Estimates, from a fitted model

For each compound: ML-estimated effective electron mass [m0]; ML-estimated shear modulus [GPa]
Sn₀.₉₂Hf₀.₀₈O₂: 0.28 101
PbHgIn₂Cr₂S₈: 0.57 28.5
CaCl₂Se₄: 0.63 9.7
ZnGeSb2: 0.032 28.6
Be₃LaP₃: 0.49 60
Tl3SbO3: 0.51 9.7
K4NiBr6: 14 7.0
TiTeO: 0.9 25.4